Output of a DFT surrogate for possibly hypothetical materials (not first-principles results).

compound, theory, remark, predicted bandgap with tail states [eV]
non-crystalline Si0.47Mg0.38Ti0.15O1.042N0.385, ML-HSE06 hybrid DFT, a learned potential made the glass, 3.42